{"formula": "BaZnSe2O7", "sg": "#40", "case": "Se-site vacancy, in the growth regime where the defect forms most readily", "xc": "ML-r²SCAN with HSE06 band edges", "remark": "further charges may be stable", "formation energy ΔEf with the Fermi level at the center of the bandgap [eV]": 4.21}
{"formula": "K3SrPo2O9", "sg": "#164", "xc": "ML-r2SCAN meta-GGA", "estimated band gap [eV]": 0.00}
{"formula": "P63/mmc La(0001) on R-3m GeSb2Te4(0001)", "xc": "ML-r²SCAN+rVV10", "remark": "this method failed a lab check", "interface separation energy [J/m^2]": 1.85}
{"formula": "Cs6KRbV4O14", "sg": "#12", "xc": "ML-r2SCAN meta-GGA", "remark": "without LO-TO splitting", "ω_max(Γ) [cm^-1]": 930}
{"formula": "Sc2Hf2N3", "sg": "R-3m", "xc": "ML-r2SCAN meta-GGA", "estimated band gap [eV]": 0.00}
{"formula": "BaGeSe2", "sg": "Pmc21", "case": "(110) surface", "xc": "ML-r2SCAN meta-GGA", "specific surface energy [J/m^2]": 0.35}
{"formula": "LuHf2Ir3Sn2Bi", "sg": "Cmc21", "case": "(150) surface", "xc": "ML-r2SCAN meta-GGA", "work function Φ [eV]": 3.92}
{"formula": "amorphous Cr79Ti11Sr10 oxide", "xc": "ML-r²SCAN with HSE06's shift", "remark": "a learned potential made the glass; this method failed a lab check", "estimated Tauc bandgap Eg [eV]": 3.80}